# Output of a DFT surrogate for known or invented materials (not first-principles results)

ML-HSE predicts that HoGeTe3 (R-3) (remark: 4f levels left out) has a predicted band gap of 1.33 eV.
ML-HSE predicts that monoclinic NaH5C7SO (C2/c) has a predicted band gap of 3.40 eV.
ML-HSE gives trigonal Sc6PoSeBr8Cl6 (P3m1) a predicted band gap of 2.39 eV.
ML-HSE predicts that monoclinic Sr3AsP (P21/c) has a predicted band gap of 1.47 eV.
ML-DD-RSH-CAM gives trigonal Sr3AlHfTaO9 (P3m1) a predicted band gap of 6.30 eV.
ML-HSE gives Ga4SiS4 (Pa-3) a predicted band gap of 3.09 eV.
ML-HSE gives monoclinic BaNaNpBiO6 (C2/m) a predicted band gap of 3.01 eV.
an ML model of an optimally tuned hybrid with spin-orbit coupling gives HgZn3Te4 (I-42m) a predicted band gap of 1.63 eV.
ML-HSE predicts that Cr6UBr10 (P-1) has a predicted band gap of 1.32 eV.
ML-HSE gives orthorhombic copper zinc oxide Cu4ZnO5 (Cmc21) a predicted band gap of 2.75 eV.
ML-HSE gives rhombohedral Rb6HCl2F3 (R-3c) a predicted band gap of 4.68 eV.
ML-DD-RSH-CAM predicts that hexagonal potassium calcium aluminum phosphide K3Ca3AlP4 (P63mc) has a predicted band gap of 2.31 eV.
ML-G0W0 with spin-orbit coupling gives tetragonal strontium calcium cadmium selenide Sr2Ca9CdSe12 (I4/mmm) a predicted band gap of 3.09 eV.
ML-HSE gives trigonal PtTeSe (P3m1) a predicted band gap of 0.00 eV.
ML-DD-r2SCANH with spin-orbit coupling gives monoclinic Ca2La2Al8As11P (C2/c) a predicted band gap of 1.23 eV.
ML-HSE gives triclinic molybdenum aluminum carbide MoAl4C3 (P-1) a predicted band gap of 0.00 eV.